# Surrogate-model predictions (not first-principles results)

With ML-HSE, we obtain for Fe on Zn's site in ZnAlPSe (R3m) (remark: further charges may be stable) a charge-state transition level (-/0) referenced to the VBM of 2.29 eV. Calculations on interstitial S (S_i) in Rb2Li4ZrS5 (P3, No. 143) (optimal growth conditions for forming the defect) with ML-r2SCAN+rVV10 with HSE06 band edges (remark: further charges may be stable) yield a defect formation energy at mid-gap of 0.93 eV. Calculations on a RuO2(110) contact to single-layer WSe2 with ML-r2SCAN+rVV10 with HSE06 band edges (remark: this method failed a lab check) yield an n-SBH of 1.63 eV. With ML-r2SCAN+rVV10 with HSE06 band edges, we obtain for brownmillerite Ba2In2O5(100) contacted by cubic VN(100) (remark: this method failed a lab check) an n-SBH of 0.73 eV. With ML-r2SCAN+rVV10 with HSE06 band edges, we obtain for Fm-3m CaF2(111) on Pmn21 Te2SO7(010) a valence-band offset (film minus the substrate) of 0.06 eV. Calculations on LiAg2US4 (P2/m, No. 10) with ML-r²SCAN yield an estimated band gap of 0.34 eV. Calculations on Tl(0001) deposited on ZnAl2O4(001) (spinel structure) with ML-r2SCAN+rVV10 (remark: this method failed a lab check) yield an ideal work of separation of 0.49 J/m^2. With ML-r²SCAN, we obtain for C29H28O4 (I-4, No. 82) a mean κ_lat at 300 K with no phonon–isotope scattering (r2SCAN phonon BTE) of 1.30 W m⁻¹ K⁻¹. With ML-HSE, we obtain for Sr2NaCuF8 (P-1, No. 2) a high-frequency relative permittivity of 2.24. Calculations on a tetragonal Nb5Se4(110)/hexagonal HfB2(10-11) stack with ML-r2SCAN+rVV10 (remark: this method failed a lab check) yield an ideal work of separation of 1.71 J/m^2. With ML-r²SCAN, we obtain for HfSe2S (P21/m) an ion-clamped dielectric constant (r²SCAN) of 9.1. Calculations on the MgS0.375Se0.3125Te0.3125–HgZnSe (Hg fraction 0.5625) heterointerface grown on In0.4375Al0.5625As0.5P0.5(001) with ML-HSE06+SOC (remark: this method failed a lab check) yield a valence-band offset (first layer minus the second layer) of -0.35 eV. With ML-DD-RSH-CAM, we obtain for a Te-on-O substitution (Te_O) in BaGa2Ge2O8 (P21/c, No. 14) (remark: further charges may be stable) a charge-state transition level (-/0) referenced to the VBM of 6.96 eV. Calculations on the GaP(001)–Cu2As interface with ML-r2SCAN with HSE06 band edges (remark: this method failed a lab check) yield an n-SBH of 1.29 eV. Calculations on Rh(001) deposited on OsB2(110) (ruthenium diboride structure) with ML-r2SCAN+rVV10 (remark: this method failed a lab check) yield an ideal work of separation of 4.89 J/m^2. With ML-r2SCAN with HSE06 band edges, we obtain for a N-on-S substitution (N_S) in olivine-type Mg2GeS4 (optimal growth conditions for forming the defect) (remark: further charges may be stable) a defect formation energy at mid-gap of 2.37 eV.